Machine-learned estimates follow: all values approximate what the named method would give, and none is a calculation or measurement. Some random noise has been added.

With ML-DFT-r2SCAN, the segregation energy (energy change on moving the dopant from inside the semiconductor to its most stable interface site) for a substitutional Te atom at the interface between Cd (hcp) and Si (110) (remark: an idealized interface) is -2.01 eV.
The ML-DFT-r2SCAN functional places the bulk-to-interface transfer energy (dopant energy at the best interface site minus that in the semiconductor) for C at a site normally held by Si sitting between the Zn film and the Si (110) surface (remark: an idealized interface) at about -0.53 eV.
The table lists the ML-DFT-r2SCAN bulk-to-interface segregation energy for interstitial Ni at the Cr/Si (100) interface (remark: an idealized interface) as about -2.3 eV.
Our ML-DFT-r2SCAN estimate of the bulk-to-interface segregation energy for S substituting for Si located at the Si (111)/Cr boundary (remark: an idealized interface) is about -2.37 eV.
For reference, the ML-DFT-r2SCAN minimum segregation energy (interface minus semiconductor interior, at the most favourable site) for vanadium at an interstitial site at the CaSi/Ge (100) interface (remark: an idealized interface) is -2.6 eV.
In the ML-DFT-r2SCAN description of the Sn_Ge substitutional defect at the interface of Li on Ge (111) (remark: an idealized interface), the segregation energy (negative when the best interface site is more stable than a site inside the semiconductor) is about -0.62 eV.
Note that the ML-DFT-r2SCAN best-site segregation energy (interface minus semiconductor interior) for the Ti₅Si₃ (Mn5Si3 type)/Ge (110) heterointerface hosting an extra Ni atom between lattice sites (remark: an idealized interface) is about -2.7 eV.
Note on the S-on-Si substitution at the interface between Ni₂Ge (Co2Si type) and Si (110) (remark: an idealized interface): segregation energy (energy change on moving the dopant from inside the semiconductor to its most stable interface site) with ML-DFT-r2SCAN is -2.10 eV.
The minimum segregation energy (interface minus semiconductor interior, at the most favourable site) that ML-DFT-r2SCAN assigns to Be occupying one Si site at the Si (110) face beneath a layer of Mo₂C (remark: an idealized interface) is -1.4 eV.
What does ML-DFT-r2SCAN give for the segregation energy per atom (most stable interface position minus a position inside the semiconductor) of the W_i defect sitting between the PdGa₅ film and the Si (100) surface (remark: an idealized interface)? about -1.7 eV.
Entry for one Al atom in place of a host Si atom at the interface of Si (111) with an overlayer of ScPd₃ (remark: an idealized interface): ML-DFT-r2SCAN interfacial segregation energy (energy at the preferred interface site, taking the semiconductor interior as zero) = about -1.2 eV.
For the amorphous Zr₀.₈Sc₀.₂O₁.₉/Ge (100) interface with an extra Cr atom between lattice sites (remark: an idealized interface; a learned potential made the glass), the energy of segregation (dopant at the optimal interface site minus dopant in the semiconductor) at the ML-DFT-r2SCAN level of theory is -1.4 eV.
